Values estimated by a neural network for real and hypothetical materials (not calculations):

Within ML-r2SCAN, monoclinic W2PdFeB2 (space group Cm, monoclinic) is found to have a magnetic energy difference ΔE = E_other − E_FM (lowest-energy other order) of -28 meV per magnetic atom.
monoclinic FrHBr2 (space group C2/c, monoclinic) was studied in ML-r²SCAN+rVV10, where its predicted SOC-corrected band gap equals 4.8 eV.
monoclinic AgSn2Cl5 (space group C2/c, monoclinic) was studied in ML-r²SCAN shifted to the HSE06 gap + SOC, where its n at 589 nm equals 2.3.
monoclinic LaRuCu2 (space group P2_1/m, monoclinic) was studied in ML-r2SCAN, where its absorptance averaged over the solar spectrum in the opaque limit equals 41 %.